The numbers that follow are not calculations or measurements: all are machine-learned estimates of what the specified method would give. Some random noise has been added.

With the ML-estimated HSE06 functional, the capture energy (drop in energy on adding one neutral interstitial to the neutral cluster) for the vacancy-centred ZnV cluster in Si (Fd-3m) with one Cu atom in an interstitial position attached works out to 3.09 eV.
ML-estimated HSE06 puts the pair stabilization energy (energy saved by combining two neutral defects into a neutral complex) for an interstitial Au atom adjacent to a single Ta interstitial in Ge (Fd-3m) at about 1.0 eV.
For hexagonal La2O3 with one Pt atom in place of a host La atom sitting right next to a single Ni interstitial, the ML-estimated HSE06 binding energy (cost of moving the two defects far apart, all species neutral) is 2.1 eV.
What does ML-estimated r2SCAN+rVV10 give for the relaxed separation work (lower of the values for leaving the impurity on the film or on the substrate) of the Pt3Sn(111)/S-ended Ti2SC(0001) (211 MAX structure) junction incorporating a sheet density of 8.7e14 Al atoms per cm² (remark: this method has passed no lab check, and failed one on pairs that react)? 2.88 J/m².
